Machine-learning estimates, not calculations

{"formula": "α-quartz SiO2", "sg": "P3221", "case": "Fe on Si's site next to interstitial Li", "xc": "ML-HSE06", "remark": "shallow levels aren't counted", "transition level below conduction band (0/-2) [eV]": 0.42}
{"formula": "diamond cubic Si", "sg": "Fd-3m", "case": "Li at an interstitial site neighboring Na at an interstitial site", "xc": "surrogate HSE06", "remark": "shallow levels aren't counted", "transition level below conduction band (+2/0) [eV]": 0.16}
{"formula": "m-HfO2", "case": "O vacancy neighboring K at an interstitial site", "xc": "surrogate HSE06", "remark": "shallow levels aren't counted", "transition level below conduction band (+3/+2) [eV]": 2.21}
{"formula": "4H-SiC", "case": "Be-for-C substitution neighboring N at an interstitial site", "xc": "estimated HSE06", "remark": "shallow levels aren't counted", "transition level below conduction band (0/-1) [eV]": 1.29}
{"formula": "wurtzite GaN", "case": "Y-for-Ga substitution neighboring the N vacancy", "xc": "ML-predicted HSE06", "remark": "shallow levels aren't counted", "transition level below conduction band (+3/+2) [eV]": 2.87}
{"formula": "Cu2O", "sg": "Pn-3m", "case": "Hf on Cu's site next to Zr on Cu's site", "xc": "surrogate HSE06", "remark": "shallow levels aren't counted", "transition level below conduction band (+2/+1) [eV]": 0.99}
{"formula": "2H-WSe2", "sg": "P63/mmc", "case": "Ti on W's site next to a vacancy of W", "xc": "ML-predicted HSE06", "remark": "shallow levels aren't counted", "transition level below conduction band (0/-1) [eV]": 1.25}
{"formula": "zinc-blende GaP", "case": "As-for-Ga substitution neighboring a Ge-for-Ga substitution", "xc": "ML-HSE06", "remark": "shallow levels aren't counted", "transition level below conduction band (+2/+1) [eV]": 1.43}
{"formula": "wurtzite BeO", "sg": "P63mc", "case": "Lu on Be's site next to a vacancy of O", "xc": "surrogate HSE06", "remark": "shallow levels aren't counted", "transition level below conduction band (0/-1) [eV]": 2.68}
{"formula": "bixbyite In2O3", "sg": "Ia-3", "case": "C on In's site next to interstitial Na", "xc": "ML-estimated HSE06", "remark": "shallow levels aren't counted", "transition level below conduction band (+3/+2) [eV]": 2.52}
{"formula": "cubic BN", "case": "Nb-for-B substitution neighboring an O-for-N substitution", "xc": "ML-predicted HSE06", "remark": "shallow levels aren't counted", "transition level below conduction band (+3/+2) [eV]": 4.27}
{"formula": "InGaZnO4", "sg": "P2/m", "case": "Ca-for-Ga substitution neighboring a Na-for-Ga substitution, ordered alloy structure", "xc": "estimated HSE06", "remark": "shallow levels aren't counted", "transition level below conduction band (-2/-3) [eV]": 1.32}
{"formula": "cubic BAs", "case": "Cl-for-As substitution neighboring a Ti-for-B substitution", "xc": "ML-HSE06", "remark": "shallow levels aren't counted", "transition level below conduction band (+1/0) [eV]": 0.63}
{"formula": "cubic GaAs", "case": "Sn-for-Ga substitution neighboring Li at an interstitial site", "xc": "surrogate HSE06", "remark": "shallow levels aren't counted", "transition level below conduction band (+2/0) [eV]": 0.14}
{"formula": "alpha-quartz GeO2", "sg": "P3121", "case": "Cl at an interstitial site neighboring Cr at an interstitial site", "xc": "ML-estimated HSE06", "remark": "shallow levels aren't counted", "transition level below conduction band (+1/0) [eV]": 1.54}
{"formula": "molybdenite (MoS2)", "sg": "P63/mmc", "case": "Re-for-Mo substitution neighboring vanadium at an interstitial site", "xc": "estimated HSE06", "remark": "shallow levels aren't counted", "transition level below conduction band (+2/+1) [eV]": 0.79}
{"formula": "m-ZrO2", "case": "C-for-O substitution neighboring Cl at an interstitial site", "xc": "ML-HSE06", "remark": "shallow levels aren't counted", "transition level below conduction band (+1/0) [eV]": 1.99}
{"formula": "2H-WS2", "sg": "P63/mmc", "case": "K at an interstitial site neighboring Mn at an interstitial site", "xc": "ML-estimated HSE06", "remark": "shallow levels aren't counted", "transition level below conduction band (+1/0) [eV]": 0.04}
{"formula": "zinc-blende CdTe", "sg": "F-43m", "case": "N on Te's site next to interstitial Te", "xc": "ML-predicted HSE06", "remark": "shallow levels aren't counted", "transition level below conduction band (0/-1) [eV]": 0.89}
{"formula": "zinc-blende GaSb", "sg": "F-43m", "case": "Be-for-Ga substitution neighboring Cr at an interstitial site", "xc": "surrogate HSE06", "remark": "shallow levels aren't counted", "transition level below conduction band (0/-1) [eV]": 0.01}
{"formula": "ZB InP", "case": "Ti-for-In substitution neighboring the In vacancy", "xc": "ML-HSE06", "remark": "shallow levels aren't counted", "transition level below conduction band (+1/0) [eV]": 1.11}
{"formula": "HfSiO4", "sg": "I41/amd", "case": "Na on Hf's site next to Sc on Si's site", "xc": "ML-estimated HSE06", "remark": "shallow levels aren't counted", "transition level below conduction band (+2/+1) [eV]": 7.09}
{"formula": "wurtzite ZnO", "sg": "P63mc", "case": "C on O's site next to F on O's site", "xc": "ML-HSE06", "remark": "shallow levels aren't counted", "transition level below conduction band (+1/0) [eV]": 1}
{"formula": "hexagonal La2O3", "case": "C-for-La substitution neighboring a C-for-La substitution", "xc": "ML-estimated HSE06", "remark": "shallow levels aren't counted", "transition level below conduction band (-4/-6) [eV]": 0.73}
{"formula": "tetragonal SrTiO3", "sg": "I4/mcm", "case": "Hf on Sr's site next to La on Sr's site", "xc": "estimated HSE06", "remark": "shallow levels aren't counted", "transition level below conduction band (+2/+1) [eV]": 0.08}
{"formula": "beta-Si3N4", "sg": "P63/m", "case": "B-for-Si substitution neighboring a Be-for-Si substitution", "xc": "estimated HSE06", "remark": "shallow levels aren't counted", "transition level below conduction band (+1/0) [eV]": 5.62}
{"formula": "C-type Sc2O3", "case": "Ta-for-Sc substitution neighboring an Y-for-Sc substitution", "xc": "ML-predicted HSE06", "remark": "shallow levels aren't counted", "transition level below conduction band (+1/0) [eV]": 1.01}
{"formula": "rutile TiO2", "case": "Ga-for-Ti substitution neighboring a S-for-O substitution", "xc": "surrogate HSE06", "remark": "shallow levels aren't counted", "transition level below conduction band (+1/-1) [eV]": 1.78}
{"formula": "θ-Al2O3", "sg": "C2/m", "case": "vacancy of Al next to interstitial C", "xc": "ML-estimated HSE06", "remark": "shallow levels aren't counted", "transition level below conduction band (-3/-5) [eV]": 0.22}
{"formula": "sinoite (Si2N2O)", "case": "P-for-Si substitution neighboring a Te-for-N substitution", "xc": "estimated HSE06", "remark": "shallow levels aren't counted", "transition level below conduction band (0/-2) [eV]": 1.45}
{"formula": "ordered Hf0.5Zr0.5O2", "sg": "Pc", "case": "C at an interstitial site neighboring Fe at an interstitial site, ordered alloy structure", "xc": "surrogate HSE06", "remark": "shallow levels aren't counted", "transition level below conduction band (+5/+2) [eV]": 2.85}
{"formula": "beta-Ga2O3", "sg": "C2/m", "case": "Br-for-O substitution neighboring a Na-for-Ga substitution", "xc": "estimated HSE06", "remark": "shallow levels aren't counted", "transition level below conduction band (+1/0) [eV]": 3.08}